two-layer CuC₂NH₂Cl slab by ML-r2SCAN+rVV10 (remark: this method failed a lab check) -> work of adhesion (Wad) 0.292 J/m^2
bilayer NbNiTe2 by ML-r2SCAN+rVV10 (remark: this method failed a lab check) -> work of adhesion (Wad) 0.374 J/m^2
two-layer ScCl₃ slab by ML-r2SCAN+rVV10 (remark: this method failed a lab check) -> work of adhesion (Wad) 0.162 J/m^2
two-layer FeI₃ slab by ML-r2SCAN+rVV10 (remark: this method failed a lab check) -> work of adhesion (Wad) 0.215 J/m^2
bilayer Bi2Te2O by ML-r2SCAN+rVV10 (remark: this method failed a lab check) -> work of adhesion (Wad) 0.308 J/m^2
two-layer As₂O₃ slab by ML-r2SCAN+rVV10 (remark: this method failed a lab check) -> work of adhesion (Wad) 0.285 J/m^2
bilayer CaCl2 (group 164) by ML-r2SCAN+rVV10 (remark: this method failed a lab check) -> work of adhesion (Wad) 0.194 J/m^2
two-layer WSSe slab by ML-r2SCAN+rVV10 (remark: this method failed a lab check) -> work of adhesion (Wad) 0.353 J/m^2
two-layer CuBiP₂Te₆ (bulk space group 148) by ML-r2SCAN+rVV10 (remark: this method failed a lab check) -> work of adhesion (Wad) 0.304 J/m^2
bilayer CdO by ML-r2SCAN+rVV10 (remark: this method failed a lab check) -> work of adhesion (Wad) 0.398 J/m^2
two-layer TaFeTe₃ slab by ML-r2SCAN+rVV10 (remark: this method failed a lab check) -> work of adhesion (Wad) 0.334 J/m^2
bilayer LiClO2 by ML-r2SCAN+rVV10 (remark: this method failed a lab check) -> work of adhesion (Wad) 0.285 J/m^2